Neural-network predictions for real and hypothetical materials (not first-principles results)

Crystal; Symmetry; System; Method; Remark; Result
RuV4O10 (ruthenium vanadium oxide); Cmmm; -; ML-r²SCAN+U; -; spin polarisation of current 95 %
AgMg2InSe4 (silver magnesium indium selenide); I-42m; -; ML-r²SCAN and r²SCAN+rVV10; -; electronic polarisability 30.9 Å³ per formula unit
Ag2InAlSe4 (silver indium aluminum selenide); I-4; Sn at the In position; ML-r²SCAN+rVV10 with HSE06 band edges; further charges may be stable; transition level below conduction band (+1/0) 0.24 eV
CuRh2S4; Fd-3m; -; ML-DFT-r2SCAN; -; longitudinal sound speed 5.37 km/s